compound & space group & system & functional & remark & result \\
\hline
AsZr2Te2 & I4/mmm & (001) surface & ML-r²SCAN+rVV10 & - & work function Φ 4.83 eV \\
orthorhombic Na2Ca2(SO4)3 & P212121 & - & ML-r²SCAN & - & electron effective mass 0.58 m0 \\
triclinic Zr7TiO16 (zirconium titanium oxide) & P1 & vacant titanium site & ML-r²SCAN with HSE06 band edges & further charges may be stable & (0/−) thermodynamic transition level above the valence band edge 1.69 eV \\
rhombohedral BiGeTe2 & R-3m & - & ML-r²SCAN & - & estimated VBM–CBM gap 0.00 eV \\
I-42d AgInSe2(110) on Fm-3m ZrO2(111), fit 2 & - & - & ML-r²SCAN+rVV10 with HSE06 band edges & - & valence band offset of AgInSe2 with respect to ZrO2 2.46 eV \\
Ca2Ge3O8 & C2/m & (100) surface & ML-r²SCAN & - & surface energy per unit area 0.96 J m-2 \\
orthorhombic intermetallic Ca3Y2Ti9 & Immm & - & ML-OFR2 & - & estimated VBM–CBM gap 0.00 eV \\
rhodium containing dissolved yttrium at 500 kelvin & - & - & ML-r²SCAN & - & free energy of grain boundary segregation -1.22 eV \\